Compound & Method & Remark & Result \\
\hline
1L GaTe supported on Ni (111) & ML-r²SCAN+rVV10 & - & unrelaxed work of separation 1.1 J/m² \\
In0.1875Al0.125Ga0.6875As/AlGaAs (Al fraction 0.125) heterojunction, strained to Ge (110) & ML-HSE06 + SOC & this method failed a lab check & hole barrier from the first layer into the second 0.1 eV \\